formula	space group	method	predicted SOC-corrected band gap [eV]
hexagonal Sr5Al5Ge	P-6m2, hexagonal	ML-r2SCAN+rVV10	0.0